These calculated values have been blurred a little, so none is exact

Q: What does approximate HSE06 give for a complex of Mg replacing a Si atom and substitutional Mg on the Si sublattice in 4H-SiC (remark: Mg_Si–Mg_Si can rearrange into a lower defect)?
A: The binding energy (positive if they attract) (Mg_Si(0) + Mg_Si(0) → Mg_Si–Mg_Si(0)) is 0.01 eV.

Task: estimate the approximate HSE06 result for the N_P-Sn_In complex in zinc-blende InP (F-43m).
Answer: energy gain upon N_P(0) + Sn_In(+1) + e⁻ → N_P–Sn_In(0) -0.01 eV

Q: What does approximate HSE06 give for the Ti vacancy in anatase TiO2 (I41/amd) (remark: the host may rearrange around v_Ti(0))?
A: The (0/-4) level measured from the valence band maximum is 1.58 eV.

Q: What does approximate HSE06 give for F on O's site next to Y on Ge's site in quartz-type GeO2?
A: The +1/0 level relative to the VBM is 1.8 eV.

Task: estimate the approximate HSE06 result for germanium in place of one silicon atom next to a P_Si substitution in β-Si3N4 (remark: Ge_Si–P_Si(-3) has rearranged away from the named sites; some electrons of Ge_Si–P_Si(-3) may be the host's own).
Answer: energy released by the reaction Ge_Si(-2) + P_Si(-1) → Ge_Si–P_Si(-3) -0.48 eV

Task: estimate the approximate HSE06 result for C substituting for O directly beside one N atom in place of a host O atom in HfO2 (Pca21).
Answer: Fermi-level-dependent binding energy at mid-gap 1.95 eV

Q: What does approximate HSE06 give for a B_Ga substitution next to a C_N substitution in wurtzite GaN (remark: B_Ga–C_N(+3) has rearranged away from the named sites)?
A: The transition level for +3/0 relative to the VBM is 0.64 eV.

Q: What does approximate r2SCAN give for interstitial vanadium diffusion in diamond-cubic germanium (No. 227) (q = +1, unpaired electrons: 4)?
A: The migration barrier for 3D diffusion is 0.58 eV.

Q: What does approximate HSE06 give for the La-on-Al substitution as a nearest neighbour of one Ti atom in place of a host Al atom in alpha-Al2O3?
A: The binding energy (positive if they attract) (La_Al(+1) + Ti_Al(+1) → La_Al–Ti_Al(+2)) is 0.26 eV.

Q: What does approximate HSE06 give for the Mg_B-V_B pair in cubic BN (remark: Mg_B–v_B(-4) may not be converged; Mg_B–v_B can rearrange into a lower defect; v_B(-3) may not be converged)?
A: The binding energy (positive if they attract) (Mg_B(-1) + v_B(-3) → Mg_B–v_B(-4)) is -1.38 eV.

Q: What does approximate HSE06 give for the Mo_In substitutional defect as a nearest neighbour of the Ge-on-In substitution in bixbyite In2O3 (Ia-3)?
A: The binding energy (positive if they attract) (between neutral defects) is -0.89 eV.

Q: What does approximate HSE06 give for a H_i interstitial beside the O vacancy in bixbyite Y2O3?
A: The Fermi-level-dependent binding energy at the host's own trapped hole's level is -0.32 eV.

Q: What does approximate HSE06 give for N on O's site next to Zr on Sc's site in cubic Sc2O3?
A: The binding energy, neutral complex from neutral partners is 3.63 eV.

Task: estimate the approximate HSE06 result for interstitial Hf atoms carrying total charge +4 in ZrO2 (P21/c) (monoclinic).
Answer: migration barrier (along [1 0 0]) 2.23 eV

Q: What does approximate HSE06 give for a nearest-neighbor pair of Sn substituting for Ga and Ge replacing a Ga atom in β-Ga2O3?
A: The binding energy (positive if they attract) (Fermi level at the host's own trapped hole's level) is -0.35 eV.

Q: What does approximate HSE06 give for F on O's site next to a vacancy of N in orthorhombic Si2N2O (remark: F_O–v_N can rearrange into a lower defect; at or just beyond a band edge in HSE06)?
A: The transition level below conduction band (-2/-3) is -0.05 eV.

Task: estimate the approximate HSE06 result for the As_C-Ge_C pair in diamond (remark: As_C–Ge_C(-1) has rearranged away from the named sites; the host may rearrange around As_C–Ge_C(-1)).
Answer: transition level for +1/-1 relative to the VBM 4.43 eV

Q: What does approximate HSE06 give for Pt in place of one Si atom next to interstitial O in diamond cubic Si?
A: The binding energy (positive if they attract) (Pt_Si(-1) + O_i(0) → Pt_Si–O_i(-1)) is 0.58 eV.

Task: estimate the approximate HSE06 result for carbon on the oxygen site next to an extra, interstitial fluorine atom in low quartz (SiO2) (remark: C_O–F_i can rearrange into a lower defect; F_i can rearrange into a lower defect).
Answer: complex binding energy, C_O(0) + F_i(-1) → C_O–F_i(-1) 0.65 eV

Q: What does approximate HSE06 give for a nearest-neighbor pair of Zr substituting for Al and B replacing an Al atom in 2H-AlN?
A: The thermodynamic +1/0 level above the valence band is 3.93 eV.

Task: estimate the approximate r2SCAN result for C migration by the interstitial mechanism in GaP (F-43m) (zinc-blende, charge 0).
Answer: activation energy for migration (in all three dimensions) 0.9 eV

Task: estimate the approximate HSE06 result for the +1 state of the interstitial Cu atom in SrTiO3 (I4/mcm) (tetragonal).
Answer: energy barrier for diffusion (excluding formation) (in all three dimensions) 0.85 eV

Task: estimate the approximate r2SCAN result for Au on Ti moving with a neighbouring V_Ti in C54 TiSi2.
Answer: migration barrier (along [0 1 1]) 4.46 eV

Task: estimate the approximate HSE06 result for the Mg_Cu-Mg_Cu pair in cuprite Cu2O (remark: the host may rearrange around Mg_Cu–Mg_Cu(0)).
Answer: stabilization energy of the pair in Mg_Cu(0) + Mg_Cu(0) → Mg_Cu–Mg_Cu(0) 1.81 eV

Q: What does approximate HSE06 give for a missing gallium atom in zinc-blende GaSb (F-43m)?
A: The ε(-2/-3) referenced to the valence band edge is 0.65 eV.

Task: estimate the approximate HSE06 result for an Al atom occupying a Zn site next to a Cl_Se substitution in zinc-blende ZnSe (remark: the host may rearrange around Al_Zn–Cl_Se(0)).
Answer: binding energy (positive if they attract) (between neutral defects) 0.32 eV

Task: estimate the approximate HSE06 result for the Cl_S-Cl_S pair in molybdenite (MoS2) (P63/mmc) (remark: at or just beyond a band edge in HSE06).
Answer: 0/-1 charge-state transition energy above the VBM 1.58 eV

Task: estimate the approximate r2SCAN result for H migration by the interstitial mechanism in Co (P63/mmc) (hcp).
Answer: migration barrier (in all three dimensions) 0.71 eV

Task: estimate the approximate HSE06 result for Ca migration by the interstitial mechanism in La2O3 (P-3m1) (hexagonal, charge +2).
Answer: diffusion barrier (within the (0 0 1) plane) 1.31 eV

Q: What does approximate HSE06 give for a nearest-neighbor pair of the oxygen vacancy and yttrium replacing a zirconium atom in Hf0.5Zr0.5O2 in hafnia's polar orthorhombic form, with Hf and Zr in alternate (001) planes?
A: The fixed-charge binding energy for Y_Zr(0) + v_O(+2) → Y_Zr–v_O(+2) is 0.6 eV.

Task: estimate the approximate HSE06 result for boron replacing a silicon atom next to a vacant oxygen site in zircon-type HfSiO4.
Answer: stabilization energy of the pair in B_Si(-1) + v_O(+1) → B_Si–v_O(0) 1.79 eV

Q: What does approximate HSE06 give for Al replacing a Zn atom next to F on the O site in crystalline InGaZnO4, with Ga and Zn ordered in rows?
A: The neutral complex dissociation energy is -0.04 eV.